This document contains no calculations or measurements, only machine-learned estimates of what each named method would give. Some random noise has been added.

Estimated relaxed separation work for Sr (001) on Ti-terminated Ti5Si3 (0001) (Mn5Si3 structure) with 7.7 fluorine atoms per square nanometre where the two meet (remark: not checked against measurements) (ML-predicted r²SCAN): about 1.19 J/m².
With exchange and correlation described by ML-predicted r²SCAN+rVV10, the impurity-modified work of separation for the Ni (111)/RuO2 (110) (rutile structure) stack with hydrogen at 0.60 monolayer coverage between the layers (remark: this method has passed no lab check, and failed one on pairs that react) is 1.3 J/m².
We report the ML-predicted r²SCAN work of separation (relaxed, with the impurity staying on whichever surface gives the lower energy) for an interface holding an amount of carbon equivalent to 0.42 ML between Ni (111) and VN (110) (rock salt structure) (remark: not checked against measurements) as 3.5 J/m².
For Co (0001) deposited over 5.7 atoms of nitrogen per square nanometre on TiC (110) (rock salt structure) (remark: not checked against measurements), ML-predicted r²SCAN gives the relaxed separation work as 4.1 J/m².
We report the ML-predicted r²SCAN relaxed work of separation (impurity left on the energetically preferred surface) for an interface holding phosphorus at a dose of 3.8e14 cm^-2 between TiN (001) and ThO2 (110) (fluorite structure) (remark: not checked against measurements) as about 0.4 J/m².
The value we adopt for the ML-predicted r²SCAN+rVV10 relaxed interfacial work of separation of Ta (110) on Al2O3 (11-20) (corundum structure) with nitrogen at a dose of 1.4e15 cm^-2 between them (remark: this method failed a lab check: a work of adhesion's change between two substrates) is 1.9 J/m².
Our ML-predicted r²SCAN+rVV10 estimate of the relaxed separation work (lower of the values for leaving the impurity on the film or on the substrate) for Ni (001) on Y2SiO5 (-111) (X2 oxyorthosilicate structure) with 1/2 ML of fluorine trapped beneath the film (remark: this method failed a lab check: a work of adhesion's change between two substrates) is 1.6 J/m².
Method: ML-predicted r²SCAN+rVV10; property: relaxed interfacial work of separation; structure: Sn (100) on LiF (001) (rock salt structure) with 1.00 ML of chlorine between them (remark: this method failed a lab check: a work of adhesion's change between two substrates); value: about 0.3 J/m².
The ML-predicted r²SCAN data give the separation energy per unit area (after relaxation, impurity kept on the side that minimizes the energy) for the Ag (001)/Nb2O5 (111) (B-type pentoxide structure) junction incorporating sulfur at a dose of 5.0e14 cm^-2 (remark: not checked against measurements) as 0.0 J/m².
According to ML-predicted r²SCAN, the relaxed separation work for the interface between Cu (111) and Si-terminated W5Si3 (110) (W5Si3 structure) containing 13.4 atoms of sulfur per square nanometre (remark: not checked against measurements) equals about 1.2 J/m².
When the Bi (0001)/Ta-terminated TaB2 (0001) (aluminium diboride structure) stack with 8.9 carbon atoms per square nanometre between the layers (remark: not checked against measurements) is treated with ML-predicted r²SCAN, the relaxed separation work (lower of the values for leaving the impurity on the film or on the substrate) is 0.7 J/m².
Our ML-predicted r²SCAN estimate of the work of separation for Co (0001) in contact with ScPO4 (100) (zircon structure) across an interface containing an amount of manganese equivalent to 0.14 ML (remark: not checked against measurements) is about 0.6 J/m².
